monoclinic NiPd3 in C2/m, monoclinic was studied in ML-DFT (r2SCAN), where its reflectivity for light of wavelength 650 nm equals 71.2 %.
Within ML-r2SCAN+rVV10, orthorhombic Y4GeSnSe2 in Imma, orthorhombic is found to have a reflectivity for light of wavelength 650 nm of 37.3 %.
orthorhombic Pd5Cu in Cmmm, orthorhombic was studied in ML-DFT (r2SCAN), where its reflectivity for light of wavelength 650 nm equals 73.1 %.
Within ML-DFT (r2SCAN), tetragonal Nb4WGe3 in I4/mcm, tetragonal is found to have a reflectivity for light of wavelength 650 nm of 55.7 %.
Within ML-r2SCAN+rVV10, monoclinic AgSi5Te6 in C2/m, monoclinic is found to have a reflectivity for light of wavelength 650 nm of 62.4 %.
Within ML-DFT (r2SCAN), tetragonal Ca2Pt4Ag3Ge in P-4m2, tetragonal is found to have a reflectivity for light of wavelength 650 nm of 58.4 %.
Within ML-DFT (r2SCAN), tetragonal ZrSc2Zn5Ag11As in P41, tetragonal is found to have a reflectivity for light of wavelength 650 nm of 62.1 %.
Within ML-DFT (r2SCAN), monoclinic Pd4CuAl in C2/m, monoclinic is found to have a reflectivity for light of wavelength 650 nm of 63.7 %.